ML estimates for real and hypothetical materials (not first-principles results).

When orthorhombic K2MgCl4 [Pbam, orthorhombic] is calculated with ML-DFT-r2SCAN, the clamped-ion permittivity ε∞ computed with the r2SCAN functional is 2.5.
We ran ML-DFT-r2SCAN on monoclinic PbTi3O7 [P21/m, monoclinic] and found that its optical permittivity ε_opt is 6.0.